Estimates from a network trained on simulations for real and hypothetical materials:

AlN(000-1) contacted by ErS by ML-r²SCAN with HSE06 band edges (remark: this method failed a lab check; 4f levels left out) → electron barrier 2.0 eV
AlGaN$_{2}$(10-10) contacted by RuSb by ML-r²SCAN with HSE06 band edges (remark: this method failed a lab check) → electron barrier 2.1 eV
VCoSi on diamond(111) by ML-r²SCAN with HSE06 band edges (remark: this method failed a lab check) → electron barrier 4.1 eV
Ge(110) contacted by NbAl$_{3}$ by ML-r²SCAN with HSE06 band edges (remark: this method failed a lab check) → electron barrier 0.5 eV
GaP(110) contacted by Ti$_{3}$Ga by ML-r²SCAN with HSE06 band edges (remark: this method failed a lab check) → electron barrier 1.0 eV
Si(001) contacted by CoSb by ML-r²SCAN with HSE06 band edges (remark: this method failed a lab check) → electron barrier 0.5 eV
ScNiGa2 on GaP(001) by ML-r²SCAN with HSE06 band edges (remark: this method failed a lab check) → electron barrier 0.9 eV
AlP(001) contacted by Ti$_{2}$Ga by ML-r²SCAN with HSE06 band edges (remark: this method failed a lab check) → electron barrier 0.5 eV
Si(111) contacted by RuZn$_{3}$ by ML-r²SCAN with HSE06 band edges (remark: this method failed a lab check) → electron barrier 0.6 eV
AlGaN$_{2}$(000-1) contacted by HfPt$_{3}$ by ML-r²SCAN with HSE06 band edges (remark: this method failed a lab check) → electron barrier 2.4 eV
Ga$_{2}$AsP(001) contacted by BeCo by ML-r²SCAN with HSE06 band edges (remark: this method failed a lab check) → electron barrier 1.0 eV
α-Ga$_{2}$O$_{3}$(0001) contacted by PdPb$_{2}$ by ML-r²SCAN with HSE06 band edges (remark: this method failed a lab check) → electron barrier 1.5 eV
GaN(000-1) contacted by Y$_{5}$Si$_{3}$ by ML-r²SCAN with HSE06 band edges (remark: this method failed a lab check) → electron barrier 0.7 eV
IrSn2 on SiGe(110) by ML-r²SCAN with HSE06 band edges (remark: this method failed a lab check) → electron barrier 0.8 eV
SiGe(110) contacted by PtSn$_{2}$ by ML-r²SCAN with HSE06 band edges (remark: this method failed a lab check) → electron barrier 0.8 eV
InGaP$_{2}$(110) contacted by WB by ML-r²SCAN with HSE06 band edges (remark: this method failed a lab check) → electron barrier 0.7 eV
SiGe(110) contacted by NbH$_{2}$ by ML-r²SCAN with HSE06 band edges (remark: this method failed a lab check) → electron barrier 0.6 eV
LaH2 on AlGaN2(0001) by ML-r²SCAN with HSE06 band edges (remark: this method failed a lab check) → electron barrier 0.6 eV
6H-SiC(000-1) contacted by Ni$_{3}$Si by ML-r²SCAN with HSE06 band edges (remark: this method failed a lab check) → electron barrier 1.0 eV
3C-SiC(001) contacted by NbZn$_{3}$ by ML-r²SCAN with HSE06 band edges (remark: this method failed a lab check) → electron barrier 0.5 eV
Si(111) contacted by RuGa, with segregated Zr by ML-r²SCAN with HSE06 band edges (remark: this method failed a lab check) → electron barrier 0.5 eV
Ca3Au on GaN(000-1) by ML-r²SCAN with HSE06 band edges (remark: this method failed a lab check) → electron barrier 0.9 eV
AlP(001) contacted by YPd$_{3}$ by ML-r²SCAN with HSE06 band edges (remark: this method failed a lab check) → electron barrier 0.6 eV
AlN(0001) contacted by Ti$_{3}$Pd$_{5}$ by ML-r²SCAN with HSE06 band edges (remark: this method failed a lab check) → electron barrier 2.9 eV